Neural-network predictions for possibly hypothetical materials

SrCaZr2Tc4O14 in C2/m was studied in ML-r²SCAN+U, where its electron effective mass m* equals 1.66 m₀. Hf3Mo on amorphous HfSiO4 was studied in ML-r²SCAN (remark: a learned potential made the glass; this method failed a lab check), where its WF_eff equals 3.92 eV. Ni and S on each other's sites in S3Ni in Fm-3m (charge: 0) was studied in ML-r²SCAN, where its formation energy of a pair of neighbouring anti-site defects equals 2.09 eV. Within ML-r²SCAN+rVV10, a neutral La vacancy in La4GeTeS2 in P2/m (La-rich) is found to have a formation enthalpy of 3.32 eV.